Formula & Symmetry & System & Theory & Ionization potential [eV] \\
\hline
La$_2$Nb$_2$O$_7$Br$_2$(111) surface & P4$_2$/m & from the bulk band edges & ML-r2SCAN & 6.72 \\
GeO2 & Pbcn & (021) surface, from the bulk band edges & ML-r2SCAN & 8.74 \\
Y$_3$SbO$_7$(201) surface & C222$_1$ & from the bulk band edges & ML-HSE06 & 7.16 \\
Mn2BeCu2GeBiTe5 & I-42m & (101) surface, from the bulk band edges & ML-r2SCAN+rVV10 & 4.79 \\
CaGaGePO$_7$(10$\bar{1}$) surface & P1 & from the bulk band edges & ML-r2SCAN & 7.74 \\
C$_{14}$H$_{12}$CoN$_4$O$_2$(001) surface & C2/c & from the bulk band edges & ML-r2SCAN & 4.84 \\
Na6NiSe4 & P63mc & (11-20) surface, from the bulk band edges & ML-r2SCAN & 3.31 \\
MgAg2Te2 & Pnma & (112) surface, from the bulk band edges & ML-r2SCAN+rVV10 & 5.18 \\
ZnInPSe(11$\bar{2}$0) surface & R3m & from the bulk band edges & ML-HSE06 & 5.76 \\
CdZnTe2 & I-42d & (101) surface, from the bulk band edges & ML-r2SCAN+rVV10 & 5.56 \\
SrRbSF(100) surface & P4/nmm & from the bulk band edges & ML-HSE06 & 4.61 \\
Be$_3$TeSe$_2$(10$\bar{1}$0) surface & P6$_1$ & from the bulk band edges & ML-HSE06 & 6.05 \\
PbZr$_2$TiO$_8$(10$\bar{1}$) surface & P2 & from the bulk band edges & ML-r2SCAN & 7.35 \\
SrB$_2$C$_2$(301) surface & Pnnm & from the bulk band edges & ML-HSE06 & 3.25 \\
Tl3Y2SbSe6 & C2/m & (201) surface, from the bulk band edges & ML-r2SCAN+rVV10 & 4.50 \\
Mn2AlO4 & Pnma & (100) surface, from the bulk band edges & ML-r2SCAN+U & 4.49 \\
SnSbF$_7$(101) surface & P$\bar{1}$ & from the bulk band edges & ML-HSE06 & 8.41 \\
Cu$_2$GeSeS$_2$(011) surface & P2$_1$/c & from the bulk band edges & ML-HSE06 & 5.58 \\
Zr8O15 & P31m & (21-30) surface, from the bulk band edges & ML-r2SCAN+U & 3.37 \\
LiBSe$_2$(01$\bar{1}$) surface & P$\bar{1}$ & from the bulk band edges & ML-r2SCAN+rVV10 & 5.68 \\
Ba$_2$TaVO$_6$(211) surface & I4/mmm & from the bulk band edges & ML-r2SCAN+U & 3.91 \\
SrCaCuF$_6$(010) surface & C2/c & from the bulk band edges & ML-HSE06 & 8.17 \\
ZnGeN$_2$(010) surface & P2$_1$/c & from the bulk band edges & ML-r2SCAN & 6.08 \\
KLa$_2$GdO$_4$I$_2$(111) surface & P4/mmm & from the bulk band edges & ML-HSE06 & 5.40 \\